# Estimates from a network trained on simulations for known or invented materials

ML-r²SCAN run on tetragonal K2 Li2 O7 Sr1 Zn4 (space group P4₂/mnm) (remark: without LO-TO splitting) finished: maximum zone-center phonon frequency (no LO-TO splitting) = 657 1/cm